Approximate values: calculated results with some random noise added.

For the Cu Σ7(123) GB with C substituting for Cu at the compressed site (2× supercell), approximate r2SCAN (Ansatz, on a learned potential's structure, mesh ang: 32) gives the segregation energy normalised per defect as -0.3 eV.
Note on a Σ11(332) grain boundary in Mo with O in hole 2 and O in hole 3 and O for its roomy atom: segregation energy normalised per defect with approximate r2SCAN (Ansatz, relaxing) is -2.03 eV.
In approximate r2SCAN (Ansatz, on a learned potential's structure, coarse mesh), the segregation energy normalised per defect associated with the S-doped Mo Σ3(111) GB (substitution at the compact site) is about -3.1 eV.
Applied to a Σ3(112) grain boundary in Cu, second form, with S in hole 1, approximate r2SCAN (Ansatz, relaxing) gives the segregation energy normalised per defect as -1.4 eV.
[approximate LDA (VASP, on a learned potential's structure)] The segregation energy normalised per defect for a Σ3(111) grain boundary in Mo with S for its tight atom is about -1.93 eV.
In the approximate r2SCAN (Ansatz, on a learned potential's structure, mesh ang: 24) description of a Σ11(113) grain boundary in Ir with substitutional Si at the loose site, the segregation energy normalised per defect is about 0.1 eV.
For a Σ3(111) copper grain boundary modeled in a 3-fold supercell with an interstitial oxygen impurity at site 3, the approximate LDA (Quantum ESPRESSO, on a learned potential's structure) segregation energy normalised per defect is -0.1 eV.
The table lists the approximate LDA (VASP) segregation energy normalised per defect for Co Σ9(114) GB (structure 2) + 2C_i (sites 1 and 3) as -0.21 eV.
Next is a Σ17(530) grain boundary in Mo with C in hole 1, where approximate r2SCAN meta-GGA puts the segregation energy normalised per defect at about -2.32 eV.
The segregation energy normalised per defect for a (11-24) grain boundary in Ru with C for its tight atom, according to approximate r2SCAN meta-GGA, is -0.82 eV.
Question: For the Cl-doped Rh Σ3(111) grain boundary (interstitial site 1), what is the segregation energy normalised per defect in approximate r2SCAN meta-GGA? Answer: -1.9 eV.
The approximate r2SCAN (VASP, on a learned potential's structure, cutoff ev: 450, mesh ang: 32, semicore: True) number for the segregation energy normalised per defect of a Σ13(510) GB in Mo containing an interstitial C impurity in cavity 1 is -2.1 eV.
The short answer is that the approximate r2SCAN (VASP, on a learned potential's structure, cutoff ev: 450, mesh ang: 32, semicore: True) segregation energy normalised per defect for Σ9(114) Mo with O_i at both GB sites 1 and 3 is about -2.6 eV.
The approximate r2SCAN meta-GGA segregation energy normalised per defect for a Σ9(221) grain boundary in Co with B in hole 1 is -1.65 eV.
For a system consisting of a Σ3 twist (110) grain boundary in Mo with S for its roomy atom and S for its tight atom, the approximate LDA (VASP, on a learned potential's structure, mesh ang: 32) segregation energy normalised per defect is -0.90 eV.
If approximate r2SCAN meta-GGA is used for a Σ5(310) grain boundary in Mo with C in hole 1 and C in hole 2 and O for its tight atom, the resulting segregation energy normalised per defect is about -1.1 eV.
Checked the approximate r2SCAN meta-GGA segregation energy normalised per defect for a Σ11(113) grain boundary in Ir with substitutional Si at the loose site and got about -0.2 eV.
Density functional theory with approximate r2SCAN meta-GGA puts the segregation energy normalised per defect for a Σ13(320) grain boundary in Rh with S in hole 1 and P for its roomy atom and P for its tight atom at about -1.2 eV.
